Calculated results with some random noise added

Q: What does approximate hybrid DFT (HSE06) give for a defect pair of N at the O position and N at the O position in rutile germanium dioxide?
A: The transition level above valence band (+3/+2) is 1.05 eV.

Task: estimate the approximate hybrid DFT (HSE06) result for a defect pair of Si at the As position and a Ga antisite on the As site in zinc-blende gallium arsenide (F-43m).
Answer: transition level above valence band (-1/-2) 0.95 eV

Task: estimate the approximate DFT (r2SCAN) result for P hopping between interstitial positions in SnO2 (tin dioxide) (P42/mnm) (rutile, triply positive) (remark: At the lowest form or the saddle a carrier is only weakly bound, and spreads over much of the supercell).
Answer: migration barrier (along [0 0 1]) 1.17 eV

Task: estimate the approximate hybrid DFT (HSE06) result for N on P's site next to a vacancy of Ga in zinc-blende GaP (F-43m) (remark: N_P–v_Ga can rearrange into a lower defect; v_Ga can rearrange into a lower defect).
Answer: binding energy (positive if they attract) (N_P(0) + v_Ga(0) → N_P–v_Ga(0)) 0.04 eV

Task: estimate the approximate hybrid DFT (HSE06) result for a defect pair of Ge at the Si position and B at the C position in 4H-silicon carbide.
Answer: binding energy (positive if they attract) (B_C(-1) + Ge_Si(0) → B_C–Ge_Si(-1)) -0.13 eV

Task: estimate the approximate hybrid DFT (HSE06) result for a defect pair of Mg at the Hf position and Ba at the Hf position in monoclinic hafnium oxide (P21/c) (remark: the host may rearrange around Ba_Hf–Mg_Hf(-2)).
Answer: transition level above valence band (-2/-4) 2.33 eV

Q: What does approximate hybrid DFT (HSE06) give for Al on Ge's site next to In on Ge's site in diamond-cubic Ge (Fd-3m)?
A: The transition level above valence band (-1/-2) is 0.27 eV.

Q: What does approximate hybrid DFT (HSE06) give for a defect pair of O at the S position and N at the S position in 2H-molybdenum disulfide (P63/mmc) (remark: N_S–O_S(0) has its parts in two layers)?
A: The binding energy (positive if they attract) (Fermi level at the valence band's top) is -0.04 eV.

Q: What does approximate hybrid DFT (HSE06) give for a defect pair of the F interstitial and As at the Si position in alpha-quartz silica (P3221) (remark: the host may rearrange around As_Si–F_i(-2); F_i can rearrange into a lower defect)?
A: The binding energy (positive if they attract) (As_Si(-1) + F_i(-1) → As_Si–F_i(-2)) is -0.62 eV.

Task: estimate the approximate hybrid DFT (HSE06) result for Se on P's site next to interstitial H in zinc-blende InP (F-43m).
Answer: binding energy (positive if they attract) (Fermi level at the valence band's top) -0.29 eV

Task: estimate the approximate hybrid DFT (HSE06) result for a vacancy of Sc next to interstitial H in cubic Sc2O3 (Ia-3) (remark: the host may rearrange around v_Sc–H_i(+2); the host may rearrange around v_Sc–H_i(+1)).
Answer: transition level above valence band (+2/+1) 0.6 eV

Task: estimate the approximate hybrid DFT (HSE06) result for K hopping between interstitial positions in Si2N2O (disilicon dinitride oxide) (Cmc21) (orthorhombic, singly positive).
Answer: migration barrier (along [0 0 1]) 0.64 eV

Task: estimate the approximate hybrid DFT (HSE06) result for a defect pair of Sn at the Zn position and In at the Zn position in wurtzite zinc oxide (P63mc).
Answer: binding energy (positive if they attract) (In_Zn(+1) + Sn_Zn(+1) → In_Zn–Sn_Zn(+2)) -0.46 eV

Task: estimate the approximate DFT (r2SCAN) result for Cl hopping between interstitial positions in ZrO2 (zirconia) (P42/nmc) (tetragonal, singly negative) (remark: The r2SCAN search in the smaller supercell gave a path whose top lies 0.7 eV above this path's highest saddle in that same cell; With this defect the whole of the smaller supercell can distort from the tetragonal structure, and fall in r2SCAN by 1.8 eV; The lowest form's or the saddle's largest moves, in the smaller cell and then in HSE06, add up to over 0.8 Å, so HSE06's value is less sure).
Answer: migration barrier (within the (0 0 1) plane) 1.39 eV

Task: estimate the approximate hybrid DFT (HSE06) result for a defect pair of a substitutional Mg impurity and a substitutional B impurity in C (carbon) (Fd-3m).
Answer: binding energy (positive if they attract) (between neutral defects) 3 eV

Task: estimate the approximate hybrid DFT (HSE06) result for a vacancy of Cu next to a vacancy of Cu in Cu2O (Pn-3m) (remark: the host may rearrange around v_Cu(0)).
Answer: binding energy (positive if they attract) (v_Cu(0) + v_Cu(0) → v_Cu–v_Cu(0)) 0.71 eV

Q: What does approximate DFT (r2SCAN) give for Ga migration by the interstitial mechanism in Al2O3 (R-3c) (corundum, charge +3)?
A: The migration barrier (in all three dimensions) is 3.13 eV.

Task: estimate the approximate hybrid DFT (HSE06) result for a defect pair of Zr at the Y position and F at the O position in cubic yttrium oxide.
Answer: transition level above valence band (-1/-2) 5.2 eV

Q: What does approximate DFT (r2SCAN) give for vacancy-mediated Sb diffusion on the Si sublattice in Si (silicon) (Fd-3m) (diamond-cubic, singly positive)?
A: The migration barrier (in all three dimensions) is 0.82 eV.

Q: What does approximate hybrid DFT (HSE06) give for Mg on Ga's site next to interstitial F in wurtzite GaN (P63mc) (remark: Mg_Ga–F_i can rearrange into a lower defect)?
A: The transition level above valence band (0/-1) is 1.68 eV.

Q: What does approximate hybrid DFT (HSE06) give for a defect pair of the Ga vacancy and Li at the Zn position in InGaZnO4 (IGZO) (P2/m) (ordered alloy phase) (remark: the host may rearrange around Li_Zn–v_Ga(+2); Li_Zn–v_Ga can rearrange into a lower defect; the host may rearrange around v_Ga(0); v_Ga can rearrange into a lower defect)?
A: The binding energy (positive if they attract) (Fermi level at the valence band's top) is 2.81 eV.

Q: What does approximate hybrid DFT (HSE06) give for a defect pair of Sn at the Ga position and Hf at the Ga position in beta-gallium oxide?
A: The binding energy (positive if they attract) (Fermi level at mid-gap) is -0.52 eV.

Task: estimate the approximate hybrid DFT (HSE06) result for Pd hopping between interstitial positions in La2O3 (lanthanum oxide) (P-3m1) (hexagonal, doubly positive).
Answer: migration barrier (within the (0 0 1) plane) 1.13 eV

Q: What does approximate DFT (r2SCAN) give for Pt hopping between interstitial positions in AlN (aluminum nitride) (P63mc) (wurtzite, net charge 0)?
A: The migration barrier (within the (0 0 1) plane) is 1.76 eV.